Hg2ZnS3 (No. 36) | ML-r²SCAN | static dielectric constant 15.7
Rb3YP2 (No. 173) | ML-r²SCAN and r²SCAN+rVV10 | static dielectric constant 9.8
EuCuSeF (No. 129) | ML-r²SCAN | static dielectric constant 14.3
Ca2CuFeO3Se (No. 129) | ML-r²SCAN and PBEsol+U | static dielectric constant 22.6